# Surrogate-model predictions for materials that may not exist

formula, space group, case, functional, surface energy per unit area [J/m²]
Hf2VMo2, R-3m, (01-18) surface, ML-GGA-PBEsol, 2.44
rhombohedral LaTi₉V₂Si₄Ge₇ (112̄3), R3̄m, -, ML-r²SCAN, 1.69
monoclinic MgGa₆Tl₅Nb₃O₂₄ (010), Cm, -, ML-r²SCAN, 1.02
orthorhombic Co₂Ge (001), Pnma, -, ML-RPBE, 1.34
K2BaAu4, Pmma, (001) surface, ML-r²SCAN, 0.19
monoclinic Pt₂CH₃ (100), C2/m, -, ML-r²SCAN+D4, 0.34
tetragonal GeWO₅ (001), P4/n, -, ML-r²SCAN+U+rVV10, 0.40
orthorhombic Si₂SeS (010), Pmc2₁, -, ML-r²SCAN, 0.08